Rough figures, taken from calculations and perturbed at random.

The approximate r²SCAN most negative segregation energy for Sn in W at 550 K is -1.92 eV.
For the most negative segregation energy of B in the Al matrix (T = 600 K), approximate r²SCAN yields -0.79 eV.
Within the approximate r²SCAN approximation, the most negative segregation energy for Ag in the Rh matrix (T = 800 K) takes the value about -0.73 eV.
Approximate r²SCAN puts the most negative segregation energy for Cd in the Ti matrix (T = 900 K) at -0.2 eV.
Note on Se in the Cu matrix (T = 800 K): most negative segregation energy with approximate r²SCAN is -0.9 eV.
